Predictions of a model fitted to DFT for possibly hypothetical materials:

ML-r2SCAN run on CoMnSrAs2 (#8) finished: plasma energy ħω_p = 1.60 eV
ML-r2SCAN run on HfTa2Te6 (C2/m) finished: plasma energy ħω_p = 2.79 eV
ML-r2SCAN run on Au3RhGa2 (#140) finished: plasma energy ħω_p = 4.59 eV
ML-r2SCAN run on Rh3V2Nb (#123) finished: plasma energy ħω_p = 5.10 eV
ML-r2SCAN, from the Fermi surface run on LiSi3Ag6As2S4 (#162) finished: average plasma frequency = 2.25 eV
ML-r2SCAN run on CoMn3P2 (#26) finished: plasma energy ħω_p = 1.40 eV
ML-r2SCAN run on InZn3 (#123) finished: plasma energy ħω_p = 9.91 eV
ML-r2SCAN run on ZnPd3Y2Ge4 (#115) finished: plasma energy ħω_p = 4.81 eV
ML-r2SCAN run on Ti2Ni4Sr (#166) finished: plasma energy ħω_p = 2.86 eV
ML-r2SCAN run on Pd5Ba2Ge5 (#47) finished: plasma energy ħω_p = 4.10 eV
ML-r2SCAN run on ScLa2Ni3 (Cmmm) finished: plasma energy ħω_p = 4.61 eV
ML-r2SCAN+rVV10 run on Bi13Ca3 (#2) finished: plasma energy ħω_p = 3.12 eV
ML-r2SCAN run on Ga2ZnY (#62) finished: plasma energy ħω_p = 3.32 eV
ML-r2SCAN run on Ga2CoTi3C2 (#156) finished: plasma energy ħω_p = 2.88 eV
ML-r2SCAN run on Al3Zn4La2C (#13) finished: plasma energy ħω_p = 3.24 eV
ML-r2SCAN run on Ni4LaP12 (#204) finished: plasma energy ħω_p = 2.76 eV